Approximate values: calculated results with some random noise added.

We consider H as an interstitial at the interface of Al0.25Ga0.75N on GaN(0001) (2.85×10¹⁴ per cm²), for which the approximate hybrid DFT (HSE06) segregation energy (from the interior of Al0.25Ga0.75N) is 0.00 eV.
Density functional theory with approximate r2SCAN+rVV10 with HSE06 band edges puts the hole barrier from the lower sheet into the upper for monolayer BiTeCl stacked on monolayer InSe (remark: this method failed a lab check: barrier for holes) at about 0.92 eV.
For reference, the approximate r2SCAN+rVV10 with HSE06 band edges electron barrier for the α-In2Se3 monolayer (tetrahedral In down)/Ti2CCl2 interface (remark: this method failed a lab check: a barrier's change between two contacts, against spectra) is about 0.7 eV.
For a system consisting of F replacing O next to the F interstitial in bixbyite diindium trioxide, the approximate PBE0 transition level above valence band (+1/0) is about 0.05 eV.
In approximate r2SCAN+rVV10 with HSE06 band edges, the hole barrier from the lower sheet into the upper associated with monolayer MoSeTe stacked on monolayer PtSe2 (remark: this method failed a lab check: barrier for holes) is -0.96 eV.
In approximate DFT (r2SCAN), the segregation energy (from the interior of Si0.75Ge0.25) associated with Zn_Ge or Zn_Si at the Si0.75Ge0.25/Si(110) interface (impurity sheet density 1.19×10¹⁴ cm⁻²) (remark: the alloy is an ordered stand-in) is 0.13 eV.
Checked the approximate hybrid DFT (HSE06) metastable transition level above valence band (-4/-5) for a vacancy of Hf next to interstitial H in HfO2 (Pca21) (remark: v_Hf–H_i(-5) may not be converged) and got about 3.76 eV.
Next is Mg on Cu's site next to a vacancy of Cu in Cu2O (Pn-3m) (remark: the host may rearrange around v_Cu(0)), where approximate hybrid DFT (HSE06) puts the binding energy (positive if they attract) (between neutral defects) at about 2.94 eV.
As for W replacing Hf next to a vacant Zr site in ordered Hf0.5Zr0.5O2 (#7, ordered arrangement of the alloy atoms) (remark: a level of W_Hf–v_Zr may be missing), the metastable transition level below conduction band (0/-1) with approximate hybrid DFT (HSE06) comes out at 3.84 eV.
